ML-r2SCAN, without spin-orbit coupling, over all directions gives Cd(OH)Cl (P-3m1) an electron effective mass of 0.4 electron masses.